# Values estimated by a neural network

Within ML-r2SCAN, ZnRh₉Ti₂ in P4/mmm is found to have a compression modulus of 243 GPa. Within ML-r2SCAN+rVV10, IrBi₂O₅ in P2/c is found to have a compression modulus of 96 GPa. Au₂SrCa₃ in Pmc2₁ was studied in ML-r2SCAN, where its compression modulus equals 34 GPa. LaInSe2 in Cmcm was studied in ML-r2SCAN+rVV10, where its compression modulus equals 49 GPa.